Estimates for ideal, clean interfaces

Within ML-r2SCAN+rVV10, Pm-3m LaSn3(110) on P-6m2 ZrTe(11-20) is found to have an ideal work of separation of 1.62 J m-2. Pm-3m HoHg(100) on top of P4/nmm WO3(001) was studied in ML-r2SCAN+rVV10 (remark: this method failed a lab check: work of separation), where its ideal work of separation equals 3.9 J m-2. Within ML-r2SCAN+rVV10, P4/nmm LaOF(100) on top of P63mc CdBr2(0001) is found to have an ideal work of separation of 0.32 J m-2. Fm-3m Pt(111) on top of P21/m Ta2Se3(10-1) was studied in ML-r2SCAN+rVV10, where its ideal work of separation equals 1.51 J m-2. P63/mmc Zn(0001) on Cmcm TaB(111) was studied in ML-r2SCAN+rVV10, where its ideal work of separation equals 2.74 J m-2. Fm-3m Rh(111) on top of P4132 Ta3Al2C(110) was studied in ML-r2SCAN+rVV10, where its ideal work of separation equals 5.26 J m-2. Cmcm YGe(001) on top of P63/mmc WS2(0001) was studied in ML-r2SCAN+rVV10 (remark: this method failed a lab check: work of separation), where its ideal work of separation equals 0.76 J m-2. Within ML-r2SCAN+rVV10, Co(0001) deposited on Si-terminated Mo5Si3(110) (remark: this method has passed no lab check, and failed one on pairs that react) is found to have an ideal work of separation of 4.25 J m-2.